Neither calculated nor measured, every value below is a machine-learned model's estimate of what the named method would find. Some random noise has been added.

Next is the vacancy-centred AsC2V cluster in Ge, where ML-predicted HSE06 puts the total complex binding energy (summed formation energies of the neutral constituents minus that of the neutral cluster) at about 2.2 eV.
In ML-predicted HSE06, the pair binding energy (neutral charge states, negative if unbound) associated with a single Ti interstitial and the C_N substitutional defect side by side in cubic BN is 5.0 eV.
This section concerns an interstitial Hf atom placed at the Re-on-SiGe(001) interface (remark: an idealized interface), whose interfacial segregation energy in ML-predicted r2SCAN is -4.23 eV.
Within the ML-predicted HSE06 approximation, the binding energy (drop in energy from two distant neutral defects to one neutral pair) for the B_Al substitutional defect and the Al interstitial side by side in θ-Al2O3 takes the value 1.7 eV.
Checked the ML-predicted HSE06 pair dissociation energy (energy needed to split the neutral pair into isolated neutral defects) for one Ta atom in place of a host Ti atom and W occupying one Sr site in adjacent positions in the SrTiO3 (I4/mcm) lattice and got 0.5 eV.
If ML-predicted r2SCAN is used for the Na interstitial at the plane of contact between W and Si(110) (remark: an idealized interface), the resulting segregation energy (minimum dopant energy over interface sites minus its energy within the semiconductor) is -1.78 eV.
In this work, the binding energy (cost of moving the two defects far apart, all species neutral) for one Ca atom in place of a host Si atom and an interstitial Co atom in adjacent positions in the Si lattice at the ML-predicted HSE06 level is 2.3 eV.
Here the binding energy (drop in energy from two distant neutral defects to one neutral pair) for zinc-blende BAs with one Cl atom in an interstitial position sitting right next to C at an interstitial site is given by ML-predicted HSE06 as about 1.93 eV.
The ML-predicted HSE06 value of the sequential binding energy (energy with which the preformed neutral cluster holds one further neutral interstitial) for a single Co interstitial added to a single P3V defect in silicon is about 3.91 eV.
Next is F at a site normally held by O and the C interstitial side by side in CeO2 (remark: all defects neutral), where ML-predicted HSE06 puts the defect-pair binding energy at about 1.9 eV.
ML-predicted HSE06 puts the binding energy (drop in energy from two distant neutral defects to one neutral pair) for the Ca-on-Zn substitution directly beside the Co interstitial in zinc-blende ZnS at 0.6 eV.
For a system consisting of the W(110)-on-Si-ended Ti3SiC2(0001) (312 MAX structure) interface carrying an amount of O equivalent to 0.50 ML (remark: not checked against measurements), the ML-predicted r2SCAN impurity-modified work of separation is 1.8 J/m².
If you need the relaxed separation work for Cd(0001) on ZrO2(111) (baddeleyite structure) with O at a coverage of 1.06 ML between them (remark: this method failed a lab check: a work of adhesion's change between two substrates), ML-predicted r2SCAN+rVV10 gives 0.70 J/m².
For the In_Hf substitutional defect and one Sc atom in an interstitial position side by side in HfSiO4 (I41/amd), ML-predicted HSE06 gives the pairing energy (isolated neutral defects minus neutral pair, positive if bound) as 6.85 eV.
Density functional theory with ML-predicted HSE06 puts the pair binding strength (energy by which the neutral pair lies below its separate neutral constituents) for Re on a host lattice site and an interstitial Na atom on neighbouring sites in germanium at 1.1 eV.
We consider a substitutional Be atom at the junction of amorphous Al2Hf2O7 and Si(001) (remark: an idealized interface; a learned potential made the glass), for which the ML-predicted r2SCAN segregation energy per dopant atom is about -1.3 eV.
Result for the Pd(111)/S-ended 211 MAX-type Ti2SC(0001) boundary decorated with an amount of B equivalent to 2/3 ML (remark: this method has passed no lab check, and failed one on pairs that react), ML-predicted r2SCAN+rVV10 level, work of separation (relaxed separated slabs minus the joined interface, per unit area, with the impurity on its preferred side): 1.86 J/m².
